# Surrogate-model predictions for known or invented materials

Formula & Space group & Method & Plasma frequency [eV] \\
\hline
Al₄V₂Zn₅Pd₅ & P3m1 & ML-r2SCAN & 3.07 \\
LuSe & Fm-3m & ML-r2SCAN & 7.01 \\
CaAuGa₂ & Cmcm & ML-r2SCAN & 4.80 \\
Ba2ZnSi & P21/m & ML-r2SCAN & 0.90 \\